Estimated by a model fitted to DFT

When the Cu_Ga-Ni_i pair in wurtzite GaN is calculated with ML-estimated HSE06, the binding energy (positive if they attract) (Cu_Ga(-2) + Ni_i(0) → Cu_Ga–Ni_i(-2)) is 0.74 eV.
We ran ML-HSE06 on interstitial H directly beside Te on the Si sublattice in 4H-SiC and found that its neutral-state association energy is 2.07 eV.
When substitutional Lu on the Hf sublattice beside C replacing an O atom in HfO2 (Pca21) is calculated with surrogate HSE06 (remark: shallow levels aren't counted), the transition level above valence band (+1/0) is 3.17 eV.
When substitutional Ga on the Zr site in the first coordination shell of substitutional Fe on the Zr site in monoclinic ZrO2 (P21/c) is calculated with ML-estimated HSE06, the binding energy with the Fermi level at mid-gap is -0.06 eV.
When Re at a site normally held by Si and an interstitial Cu atom on neighbouring sites in α-quartz SiO2 is calculated with ML-estimated HSE06, the charge-conserving binding energy for Re_Si(+2) + Cu_i(+2) → Re_Si–Cu_i(+4) is -2.11 eV.